Machine-learning estimates, not calculations

We ran ML-predicted r²SCAN+rVV10 on the VTc (100)/cubic BN (110) interface (remark: this method failed a lab check: work of separation) and found that its work of separation is 2.73 J m-2.
When the PtS2 (0001)/NbBO4 (100) interface is calculated with ML-predicted r²SCAN+rVV10, the work of separation is 0.26 J m-2.
When the Ta2Se3 (10-1)/MgB2 (10-11) interface is calculated with ML-predicted r²SCAN+rVV10, the work of separation is 0.95 J m-2.
When the ZrNi3 (0001)/NbB (001) interface is calculated with ML-predicted r²SCAN+rVV10, the work of separation is 4.56 J m-2.
We ran ML-predicted r²SCAN+rVV10 on a Zn (0001)/orthorhombic perovskite-structured NaTaO3 (120) stack (remark: this method failed a lab check: a work of adhesion's change between two substrates) and found that its work of separation is 0.4 J m-2.
We ran ML-predicted r²SCAN+rVV10 on P63/mmc Nb2AlC(0001) on Fd-3m LaRu2(100) and found that its work of separation is 4.19 J m-2.
We ran ML-predicted r²SCAN+rVV10 on I4/mmm Y2BiO2(101) on Fd-3m ZrMo2(110) and found that its work of separation is 2.35 J m-2.
We ran ML-predicted r²SCAN+rVV10 on the ScPd3 (110)/CdTe (110) interface (remark: this method failed a lab check: work of separation) and found that its work of separation is 1.66 J m-2.
We ran ML-predicted r²SCAN+rVV10 on the NbO (110)/KHoS2 (10-14) interface (remark: this method failed a lab check: work of separation) and found that its work of separation is 1.33 J m-2.
We ran ML-predicted r²SCAN+rVV10 on P63/mmc Pt2B(0001) on Pnma SrZnO2(001) (remark: this method failed a lab check: work of separation) and found that its work of separation is 1.69 J m-2.
We ran ML-predicted r²SCAN+rVV10 on the hexagonal MoS2 (0001)/PtF4 (100) interface and found that its work of separation is 0.51 J m-2.
We ran ML-predicted r²SCAN+rVV10 on the LaCuO3 (11-20)/Al (100) interface and found that its work of separation is 4.14 J m-2.
When the SrF2 (110)/ferroelectric orthorhombic ZrO2 (110) interface is calculated with ML-predicted r²SCAN+rVV10, the work of separation is 1.33 J m-2.
When P-3m1 Ag2F(10-10) on Pnma SrHfO3(010) is calculated with ML-predicted r²SCAN+rVV10 (remark: this method failed a lab check: work of separation), the work of separation is 1.71 J m-2.
When the WN (10-12)/Pm (0001) interface is calculated with ML-predicted r²SCAN+rVV10, the work of separation is 3.52 J m-2.
When the Fe4N (100)/Sm2O2Se (01-11) interface is calculated with ML-predicted r²SCAN+rVV10 (remark: this method failed a lab check: work of separation), the work of separation is 2.16 J m-2.
We ran ML-predicted r²SCAN+rVV10 on the CoSn (10-10)/ZnSiN2 (100) interface (remark: this method failed a lab check: work of separation) and found that its work of separation is 2.01 J m-2.
When the Ni3Si (110)/Nb2Se (001) interface is calculated with ML-predicted r²SCAN+rVV10, the work of separation is 2.65 J m-2.
We ran ML-predicted r²SCAN+rVV10 on the YbSi2 (10-11)/KCuO2 (110) interface (remark: this method failed a lab check: work of separation) and found that its work of separation is 0.88 J m-2.
When the HfRu (110)/BiPO4 (10-10) interface is calculated with ML-predicted r²SCAN+rVV10 (remark: this method failed a lab check: work of separation), the work of separation is 2.01 J m-2.
When the Re (0001)/YB4 (100) interface is calculated with ML-predicted r²SCAN+rVV10, the work of separation is 2.97 J m-2.
When the ZrSi2 (010)/TiSi2 (001) [Cmcm] interface is calculated with ML-predicted r²SCAN+rVV10, the work of separation is 2.78 J m-2.
We ran ML-predicted r²SCAN+rVV10 on P63/mmc Mg3BN3(10-10) on P42/nmc ZrO2(100) and found that its work of separation is 1.89 J m-2.
We ran ML-predicted r²SCAN+rVV10 on the Au (110)/VNi3 (101) interface and found that its work of separation is 4.22 J m-2.
We ran ML-predicted r²SCAN+rVV10 on the HfRu (100)/Dy (0001) interface and found that its work of separation is 4.11 J m-2.
When P4/nmm Ta2Se(001) on I41/a CaMoO4(001) is calculated with ML-predicted r²SCAN+rVV10 (remark: this method failed a lab check: work of separation), the work of separation is 0.39 J m-2.
We ran ML-predicted r²SCAN+rVV10 on the RhTe (10-10)/P2O5 (100) interface (remark: this method failed a lab check: work of separation) and found that its work of separation is 0.17 J m-2.
When the Ca3SnO (100)/Nd2O2S (0001) interface is calculated with ML-predicted r²SCAN+rVV10, the work of separation is 0.77 J m-2.
We ran ML-predicted r²SCAN+rVV10 on the LaRh2 (111)/ScNi2 (110) interface and found that its work of separation is 3.25 J m-2.
When RuAl(110) on SrMoO3(110) (cubic perovskite structure) is calculated with ML-predicted r²SCAN+rVV10 (remark: this method has passed no lab check, and failed one on pairs that react), the work of separation is 2.09 J m-2.
When a Ba (110)/SnO2-terminated cubic perovskite-structured BaSnO3 (001) stack is calculated with ML-predicted r²SCAN+rVV10 (remark: this method failed a lab check: a work of adhesion's change between two substrates), the work of separation is 2.88 J m-2.
We ran ML-predicted r²SCAN+rVV10 on Pbcn FeAl3Si2(001) on P63/mmc NiAs(10-10) and found that its work of separation is 2.37 J m-2.